Machine-learning estimates, not calculations

corundum-type Al2O3(11−20)–Li(110) interface | estimated r2SCAN+rVV10 (remark: this method failed a lab check: a work of adhesion's change between two substrates) | work of separation (WoS) 1.5 J/m2
face-centered cubic Pb(100)/hexagonal WC(11-20) | estimated r2SCAN+rVV10 | work of interfacial separation 2.12 J/m2
R3m GeTe(11-20) on Cmcm CaPtO3(110) | estimated r2SCAN+rVV10 | work of interfacial separation 1.72 J/m2
orthorhombic Gd3GaO6(110)/γ-Sr2GeSe4(100) | estimated r2SCAN+rVV10 | work of interfacial separation 0.79 J/m2
tetragonal Cr5B3(101)/tetragonal Cu2WS4(001) | estimated r2SCAN+rVV10 (remark: this method failed a lab check: work of separation) | work of interfacial separation 2.02 J/m2
F-43m CuI(100) on Fm-3m SnF3(100) | estimated r2SCAN+rVV10 | work of interfacial separation 0.39 J/m2
orthorhombic SrCaSi(001)/rhombohedral NaYS2(10-14) | estimated r2SCAN+rVV10 | work of interfacial separation 0.91 J/m2
marcasite-type NiSb2(110)/cubic SrTl(110) | estimated r2SCAN+rVV10 | work of interfacial separation 1.57 J/m2